* rhombohedral Ca$_2$O$_4$Ti (R-3c), Nb on the Ti site ($\mathrm{Nb_{Ti}}$), in the growth limit that most favours this defect: ML-r2SCAN with HSE06 band edges (remark: further charges may be stable) defect formation energy at mid-gap -0.25 eV
* orthorhombic F$_4$N$_2$P$_2$ (Pbca), S on the P site ($\mathrm{S_{P}}$): an ML model of the study of a defect (r2SCAN+rVV10, against HSE06's band edges) (remark: further charges may be stable) formation energy of the defect with the Fermi level at mid-gap, under growth conditions that favour it 3.81 eV
* rhombohedral Al$_{12}$Bi$_2$O$_{27}$Sr$_6$ (R3), F on the O site ($\mathrm{F_{O}}$), in the growth limit that most favours this defect: ML-r2SCAN with HSE06 band edges (remark: further charges may be stable) defect formation energy at mid-gap 0.82 eV
* rhombohedral elemental sulfur (R-3), substitutional Bi dopant ($\mathrm{Bi_{S}}$), in the growth limit that most favours this defect: ML-r2SCAN+rVV10 with HSE06 band edges (remark: further charges may be stable) defect formation energy at mid-gap 1.72 eV
* tetragonal aluminium thiophosphate (P-42c), Ag on the Al site ($\mathrm{Ag_{Al}}$), in the growth limit that most favours this defect: ML-r2SCAN+rVV10 with HSE06 band edges (remark: further charges may be stable) defect formation energy at mid-gap 0.89 eV
* chalcopyrite-type zinc tin antimonide, Li on the Zn site ($\mathrm{Li_{Zn}}$), in the growth limit that most favours this defect: ML-r2SCAN+rVV10 with HSE06 band edges (remark: further charges may be stable) defect formation energy at mid-gap 0.34 eV
* Li5AgAs2 (I-42d), interstitial As, in the growth that favours it most: ML-r2SCAN+rVV10 with HSE06 band edges (remark: further charges may be stable) defect formation energy at mid-gap 2.38 eV
* tetragonal AsBSi$_2$ (I-42d), interstitial N ($\mathrm{N_{i}}$): an ML model of the study of a defect (r2SCAN, against HSE06's band edges) (remark: further charges may be stable) formation energy of the defect with the Fermi level at mid-gap, under growth conditions that favour it 4.00 eV